Neural-network predictions for materials that may not exist (not first-principles results):

TaC(100) (Fm-3m) on a Sr4As2O(001) (I4/mmm) substrate by ML-r2SCAN+rVV10 (remark: this method failed a lab check) → work of separation (WoS) 0.89 J/m2
TiSi (titanium silicide) (#62) by ML-r2SCAN → orientation-averaged linear expansion coefficient α(300 K) 8.1 ×10⁻⁶ K⁻¹
Sc2W2C3N(11-26) (#166) by ML-r2SCAN → E_vac − E_F 3.59 eV
amorphous Hf0.6Ge0.4O2 on GaN by ML-r2SCAN with hybrid band edges (remark: a learned potential made the glass; this method failed a lab check) → electron injection barrier 1.71 eV
NbN(100)/monolayer h-BN by ML-r2SCAN+rVV10 → W_ad (unrelaxed) 0.54 J/m2
a-SiO2/a-HfO2 heterostructure with a ternary oxide interlayer of 75 cation% Na and 25 cation% Dy by ML-r2SCAN (remark: a learned potential made the glass; this method failed a lab check; the HfO2 is largely crystalline) → change in threshold voltage -1.351 V
NaBa2Sr2SiS4 (#82) by ML-r2SCAN → formation energy from the elements -1.89 eV/atom
Fm-3m GdSb(100) on I222 Ag2BaSnS4(010) by ML-r2SCAN+rVV10 with HSE06 band edges (remark: this method failed a lab check; 4f levels left out) → Schottky barrier to the conduction band 0.65 eV
Ag, isolated Sn solute atom by ML-r2SCAN → enthalpy of solution from the pure element 0.04 eV
SrSi (strontium silicide) (#63), (110)-oriented surface by ML-r2SCAN → E_vac − E_F 1.86 eV
Ni4PdN (nickel palladium nitride) (#140) by ML-r2SCAN → formation energy from the elements 0.04 eV/atom
Ge3SbN13 (#227), Ge-on-N antisite defect, under the most favorable growth conditions for the defect by ML-r2SCAN with HSE06 band edges (remark: further charges may be stable) → formation energy with the Fermi level at midgap 3.98 eV
Ba2PO3N (Pnma), Ba vacancy, in the growth that favours it most by ML-r2SCAN with HSE06 band edges (remark: further charges may be stable) → formation energy with the Fermi level at midgap 1.29 eV
Li4Sr3Sn2N6 (lithium strontium tin nitride) (#12) by ML-r2SCAN+rVV10 → predicted bandgap energy 1.94 eV
Zn4Ga7SiNi8(100) (#136) by ML-r2SCAN → surface energy per unit area 1.37 J/m2
Pt6CuPb (Fm-3m) by ML-r2SCAN+rVV10 → incompressibility 229 GPa
Co-Pd-Pt compound Co2Pd9Pt (#123), (112)-oriented surface by ML-r2SCAN → surface energy per unit area 1.62 J/m2
GeAuSb2 (#129) by ML-r2SCAN → predicted bandgap energy 0.00 eV
YGaBi (P3m1) by ML-r2SCAN+rVV10 → formation energy from the elements -0.64 eV/atom
AgFeSe2 (silver iron selenide) (#122) by ML-HSE06 → electronic dielectric constant 8.7
ZnO(000-1)–Er2Pt interface by ML-r2SCAN with HSE06 band edges (remark: this method failed a lab check; 4f levels left out) → Schottky barrier to the conduction band -0.17 eV
Y7InN7 (yttrium indium nitride) (#115), neutral N vacancy, at the N-rich extreme by ML-r2SCAN → formation energy E_f 2.80 eV
amorphous SiO2-HfO2 (molar ratio 58:42) by ML-r2SCAN+rVV10 (remark: a learned potential made the glass) → mass density 4.92 g/cm^3
amorphous SnO2–Nb2O5–SiO2 (56.2 mol% SnO2, 25 mol% Nb2O5, 18.7 mol% SiO2) by ML-r2SCAN (remark: a learned potential made the glass) → ε_s 14.3
LaAlO3(01-12) (R-3c) deposited on LaSF(001) (P4/nmm) by ML-r2SCAN+rVV10 with HSE06 band edges → valence band offset (film relative to the substrate) -0.20 eV
Re8Al7Si9 (I4/mmm), (101) surface by an ML model of the study of adsorption in HSE06+D4 (starting from r2SCAN's structures) → adsorption energy ΔE_N calculated with HSE06+D4 -1.28 eV
La-Ag compound LaAg2 (#191) by ML-r2SCAN → formation energy from the elements -0.28 eV/atom
Sc2Fe4Ge3O12(121) (#6) by ML-r2SCAN → E_vac − E_VBM 4.26 eV
LuTaO4 (lutetium tantalum oxide) (#15) by ML-r2SCAN → formation energy from the elements -3.55 eV/atom
a-SiO2/a-HfO2 heterostructure with a ternary oxide interlayer of 75 cation% Pa and 25 cation% Be by ML-r2SCAN (remark: a learned potential made the glass; this method failed a lab check; the HfO2 is largely crystalline) → change in threshold voltage -0.141 V
stack of two CdSb4N2H4Br2 monolayers by ML-r2SCAN+rVV10 (remark: this method failed a lab check) → reversible work of separation per unit interface area 0.365 J/m2
BaAlSi5O2N7(023) (#2) by ML-r2SCAN → E_vac − E_VBM 5.24 eV